Formula  Functional  Free energy of segregation to grain boundaries [eV]
N in Au at 600 K  ML-r2SCAN  -0.33
Ni(Sr) alloy at 800 K  ML-r2SCAN  -2.17
Pt(Sc) alloy at 500 K  ML-r2SCAN  -0.18
Rh dissolved in Co (hcp) at 400 K  ML-r2SCAN  -0.20
Hg in Cu at 850 K  ML-r2SCAN  -0.51
Ni(Tl) alloy at 900 K  ML-r2SCAN  -0.96
Cu(In) alloy at 900 K  ML-r2SCAN  -0.54
S in Ti at 450 K  ML-r2SCAN  -0.51
Ni(Mg) alloy at 700 K  ML-r2SCAN  -0.56
Sr in Ag at 600 K  ML-r2SCAN  -0.90
Te in Ni at 700 K  ML-r2SCAN  -0.92
Ti(Cr) alloy at 550 K  ML-r2SCAN  -0.18
Al(F) alloy at 550 K  ML-r2SCAN  -0.76
Cu(Ca) alloy at 450 K  ML-r2SCAN  -1.41
Pt(Co) alloy at 500 K  ML-r2SCAN  0.04
C in Ni at 400 K  ML-r2SCAN  -0.82
Ti(Mo) alloy at 500 K  ML-r2SCAN  -0.40
Al(As) alloy at 550 K  ML-r2SCAN  -0.49
Cu(P) alloy at 750 K  ML-r2SCAN  -0.84
Ag(Y) alloy at 550 K  ML-r2SCAN  -0.42
Cu(N) alloy at 450 K  ML-r2SCAN  -0.66
Ru(H) alloy at 400 K  ML-r2SCAN  -0.53
Li dissolved in Co (hcp) at 900 K  ML-r2SCAN  -0.19
C dissolved in Co (hcp) at 700 K  ML-r2SCAN  -0.55